Estimates, from a fitted model

For each compound: ML-estimated energy gap [eV]; ML-estimated static dielectric constant; ML-estimated modulus of compression [GPa]; ML-estimated characteristic Debye temperature [kelvins]
KY0.95Tb0.05S2 3.96 10 47 325
BaCaP2 (space group P-62m) 1.05 13 46 288
SrNd<sub>2</sub>FeO<sub>5</sub> 1.74 23 120 380
Dy<sub>0.37</sub>Er<sub>0.63</sub>CrO<sub>3</sub> 3.06 19 200 526
RbAgS 2.07 10 26 178
Rb2AgLuCl6 5.14 8 26 171
Ni<sub>0.097</sub>Pt<sub>0.873</sub>S<sub>2</sub> 0.83 17 51 262
Na<sub>2</sub>ZnSnS<sub>4</sub> 2.59 8 30 226
SrVNO2 1.78 18 80 416
Ce<sub>0.75</sub>Ga<sub>1.25</sub>Te<sub>0.43</sub>Se<sub>2.57</sub> 1.71 13 42 215
FeBr<sub>3</sub>O<sub>9</sub> 2.47 9 33 266
Al<sub>3</sub>CuTe<sub>2</sub>As<sub>2</sub> 1.69 10 63 289
ZnS<sub>0.93</sub>Te<sub>0.07</sub> (space group F-43m) 3.33 9 76 329
C<sub>0.9</sub>Si<sub>0.1</sub> 4.38 6.8 360 1760
K<sub>3</sub>AsW<sub>12</sub>O<sub>40</sub> 3.14 31 100 341
Lu<sub>0.7</sub>Yb<sub>0.3</sub>VO<sub>4</sub> 3.61 11 150 413
KCd<sub>4</sub>In<sub>5</sub>Se<sub>12</sub> 1.70 11 29 166
K1.94Cl0.06Sn2O3 (space group R-3m) 2.28 13 27 249
VAg3S4 1.28 6.8 31 178
Sr<sub>2</sub>NdInS<sub>5</sub> 2.76 16 56 272
Cs2CdGe3Te8 1.13 11 15 130
Mg<sub>2</sub>Lu<sub>2</sub>O<sub>5</sub> 5.91 15 150 460
Li<sub>1.82</sub>Ag<sub>0.18</sub>Se 3.12 9 37 328
Ba0.4Ca1.6CuO3 1.54 15 120 481
Ba<sub>2</sub>NdTaO<sub>6</sub> 4.36 39 140 355
Al<sub>1.46</sub>Se<sub>6</sub>PbGeGa<sub>0.54</sub> 2.03 17 32 195
Cd0.9Be0.1Se 1.95 10 56 191
Li<sub>2</sub>SnSe<sub>0.91</sub>S<sub>2.09</sub> 2.72 7.9 33 262
CsSn<sub>2</sub>Cl<sub>0.2</sub>Br<sub>4.8</sub> (space group I4/mcm) 3.26 23 13 125
K<sub>0.96</sub>Ti<sub>0.04</sub>BiSO 1.86 27 30 189
ErInO<sub>3</sub> 3.72 12 170 406
Ga<sub>0.8</sub>Ru<sub>0.2</sub>P (space group F-43m) 1.32 17 100 408